These calculated values have been blurred a little, so none is exact

Task: estimate the approximate HSE06 hybrid DFT result for a C atom occupying an As lattice site complexed with a Ga antisite on the As site in ZB GaAs.
Answer: (-2/-1) thermodynamic transition level above the valence band edge 0.52 eV

Q: What does approximate HSE06 hybrid DFT give for a Ti atom occupying a Hf lattice site complexed with a native O interstitial in ferroelectric orthorhombic HfO2 (remark: Ti_Hf–O_i(-6) may not be converged)?
A: The (-6/-4) thermodynamic transition level above the valence band edge is 6.12 eV.

Task: estimate the approximate HSE06 hybrid DFT result for a N atom occupying an O lattice site complexed with a vacant Ga site in monoclinic Ga2O3 (remark: N_O–v_Ga(+1) can rearrange into a lower defect; N_O–v_Ga can rearrange into a lower defect).
Answer: (-3/+1) thermodynamic transition level above the valence band edge 3.47 eV

Q: What does approximate HSE06 hybrid DFT give for an Al atom occupying a Ti lattice site complexed with a vacant O site in anatase TiO2?
A: The (+1/+2) thermodynamic transition level above the valence band edge is 0.54 eV.

Task: estimate the approximate HSE06 hybrid DFT result for an Al atom occupying a Ge lattice site complexed with a Ga atom occupying a Ge lattice site in rutile GeO2.
Answer: (-2/-1) thermodynamic transition level above the valence band edge 1.06 eV

Q: What does approximate HSE06 hybrid DFT give for a B atom occupying a C lattice site complexed with a Ge atom occupying a Si lattice site in 4H-SiC?
A: The (0/+1) thermodynamic transition level above the valence band edge is 0.35 eV.

Task: estimate the approximate HSE06 hybrid DFT result for a F atom occupying a S lattice site complexed with a Se atom occupying a S lattice site in 2H-MoS2 in P63/mmc, hexagonal (remark: F_S–Se_S(0) has its parts in two layers; F_S–Se_S(-1) has its parts in two layers).
Answer: acceptor ionization energy (-1/0) 1.74 eV

Q: What does approximate HSE06 hybrid DFT give for a C atom occupying a N lattice site complexed with a Li interstitial in hexagonal GaN?
A: The (0/+1) thermodynamic transition level above the valence band edge is 0.32 eV.

Q: What does approximate HSE06 hybrid DFT give for a C vacancy complexed with a C vacancy in C in Fd-3m, cubic?
A: The (-2/-1) thermodynamic transition level above the valence band edge is 3.06 eV.

Task: estimate the approximate HSE06 hybrid DFT result for a C atom occupying a N lattice site complexed with a Ti atom occupying an Al lattice site in 2H-AlN (remark: at or just beyond a band edge in HSE06).
Answer: (-2/-1) thermodynamic transition level above the valence band edge 5.93 eV

Q: What does approximate HSE06 hybrid DFT give for Be on Ga's site next to a vacancy of Ga in zinc-blende GaSb in F-43m (remark: at or just beyond a band edge in HSE06)?
A: The (-4/-3) thermodynamic transition level above the valence band edge is 1.17 eV.

Q: What does approximate HSE06 hybrid DFT give for a Mg atom occupying an Al lattice site complexed with a H interstitial in sapphire (Al2O3)?
A: The (-2/0) thermodynamic transition level above the valence band edge is 5.77 eV.

Q: What does approximate HSE06 hybrid DFT give for a Sn atom occupying a Si lattice site complexed with a Li interstitial in alpha-quartz SiO2 (remark: the host may rearrange around Sn_Si–Li_i(-1))?
A: The acceptor ionization energy (-1/0) is 5.14 eV.

Task: estimate the approximate HSE06 hybrid DFT result for a Ca atom occupying a Zr lattice site complexed with a Sr atom occupying a Zr lattice site in baddeleyite (ZrO2) (remark: the host may rearrange around Ca_Zr–Sr_Zr(+1); a lower state of Ca_Zr–Sr_Zr(+1) may be missing; the host may rearrange around Ca_Zr–Sr_Zr(0)).
Answer: (0/+1) thermodynamic transition level above the valence band edge 0.72 eV

Task: estimate the approximate HSE06 hybrid DFT result for a C atom occupying an O lattice site complexed with a Ti atom occupying a Hf lattice site in ordered Hf0.5Zr0.5O2 in Pc, monoclinic (ordered alloy structure) (remark: some electrons of C_O–Ti_Hf(-3) may be the host's own).
Answer: (-3/-2) thermodynamic transition level above the valence band edge 4.89 eV

Q: What does approximate HSE06 hybrid DFT give for a Na atom occupying a Cd lattice site complexed with a vacant Cd site in cubic CdTe?
A: The (-3/-1) thermodynamic transition level above the valence band edge is 0.48 eV.